# Learned estimates of DFT results for materials that may not exist (not calculations)

| crystal | theory | remark | formation energy [eV/atom] |
|---|---|---|---|
| melt-quenched amorphous Al0.77Si0.19Ti0.04O1.615 | ML-r²SCAN | a learned potential made the glass | -3.08 |
| melt-quenched amorphous Al0.66Si0.17Y0.17O1.585 | ML-r²SCAN | a learned potential made the glass | -3.22 |
| melt-quenched amorphous As52Sb18Se30 | ML-r2SCAN+D3 | a learned potential made the glass | 0.02 |
| amorphous Al18Ge7S38Se37 | ML-r2SCAN+D3 | a learned potential made the glass | -0.41 |